Estimates for ideal, clean interfaces

At the ML-estimated r2SCAN+rVV10 level, P63/mmc Zr(10-10) on I-42d AgGaTe2(101) (remark: this method failed a lab check: work of separation) shows a work of separation of 2.53 J m-2.
At the ML-estimated r2SCAN+rVV10 level, Cu$_{6}$Sn$_{5}$ (100) on top of KZnF$_{3}$ (110) (remark: this method failed a lab check: work of separation) shows a work of separation of 0.5 J m-2.
According to ML-estimated r2SCAN+rVV10, hexagonal La (0001) on top of CuAlSe$_{2}$ (110) (remark: this method failed a lab check: work of separation) has a work of separation of 1.65 J m-2.
At the ML-estimated r2SCAN+rVV10 level, RbDyO$_{2}$ (0001) on top of Mg$_{3}$Nb$_{6}$O$_{11}$ (0001) shows a work of separation of 1.1 J m-2.
At the ML-estimated r2SCAN+rVV10 level, CdCN$_{2}$ (01$\bar{1}$2) on top of Ag$_{4}$SiO$_{4}$ (111) shows a work of separation of 0.85 J m-2.
According to ML-estimated r2SCAN+rVV10, SrUO$_{4}$ (01$\bar{1}$2) on top of K$_{2}$PdCl$_{6}$ (111) has a work of separation of 0.46 J m-2.
At the ML-estimated r2SCAN+rVV10 level, the C-terminated WC (0001) (tungsten carbide structure)/Rh (111) interface (remark: this method has passed no lab check, and failed one on pairs that react) shows a work of separation of 5.58 J m-2.
At the ML-estimated r2SCAN+rVV10 level, Cmcm CaAg(010) on Immm Na2PtO2(010) (remark: this method failed a lab check: work of separation) shows a work of separation of 1.13 J m-2.
According to ML-estimated r2SCAN+rVV10, Cmcm NaAlF4(010) on P4/nmm WO3(001) has a work of separation of 0.22 J m-2.
According to ML-estimated r2SCAN+rVV10, Ni(111) on TiSi2(111) (C54 structure) (remark: this method has passed no lab check, and failed one on pairs that react) has a work of separation of 3.89 J m-2.
At the ML-estimated r2SCAN+rVV10 level, LuPd (111) on top of SrBi$_{2}$O$_{4}$ (100) (remark: this method failed a lab check: work of separation) shows a work of separation of 1.05 J m-2.
According to ML-estimated r2SCAN+rVV10, NiAl (110) on top of SiO$_{2}$ (001) (I$\bar{4}$2d) (remark: this method failed a lab check: work of separation) has a work of separation of 1.85 J m-2.
According to ML-estimated r2SCAN+rVV10, Pa-3 PdAs2(100) on F-43m ZnS(100) (remark: this method failed a lab check: work of separation) has a work of separation of 0.64 J m-2.
At the ML-estimated r2SCAN+rVV10 level, Ru$_{5}$Si$_{3}$ (010) on top of SrMg (100) shows a work of separation of 3.04 J m-2.
According to ML-estimated r2SCAN+rVV10, Ni$_{3}$Si (100) on top of LaCuO$_{3}$ (01$\bar{1}$2) has a work of separation of 3.92 J m-2.
According to ML-estimated r2SCAN+rVV10, TaRu (101) on top of MnIr (112) has a work of separation of 4.53 J m-2.
According to ML-estimated r2SCAN+rVV10, TiC (100) on top of FeGa$_{3}$ (101) (remark: this method failed a lab check: work of separation) has a work of separation of 2.13 J m-2.
At the ML-estimated r2SCAN+rVV10 level, ZrNi$_{3}$ (10$\bar{1}$1) on top of 1T'-MoTe$_{2}$ (001) shows a work of separation of 1.99 J m-2.
At the ML-estimated r2SCAN+rVV10 level, LaCu$_{2}$ (0001) on top of NdCd (110) shows a work of separation of 2.3 J m-2.
At the ML-estimated r2SCAN+rVV10 level, P-6m2 WC(10-10) on C2/m TiO(201) shows a work of separation of 4.22 J m-2.
According to ML-estimated r2SCAN+rVV10, P-3m1 Ta2C(10-10) on F-43m BN(110) (remark: this method failed a lab check: work of separation) has a work of separation of 2.53 J m-2.
According to ML-estimated r2SCAN+rVV10, the HfSi$_{2}$ (111) (C49 structure)/Rh (001) interface (remark: this method has passed no lab check, and failed one on pairs that react) has a work of separation of 5.12 J m-2.
At the ML-estimated r2SCAN+rVV10 level, YB$_{2}$ (11$\bar{2}$0) on top of δ-NbN (100) shows a work of separation of 2.39 J m-2.
At the ML-estimated r2SCAN+rVV10 level, BaPd (010) on top of RuTe$_{2}$ (100) (remark: this method failed a lab check: work of separation) shows a work of separation of 1.42 J m-2.